Machine-learning estimates, not calculations

With ML-predicted HSE06, we obtain for a nearest-neighbor pair of P at a Hf site and Fe in place of one Hf atom in baddeleyite-type HfO2 a complex binding energy for total charge -3 of 0.06 eV.